Sc3LuO6 (30-1) (#11) | ML-RPBE | adsorption energy of S by RPBE 0.53 eV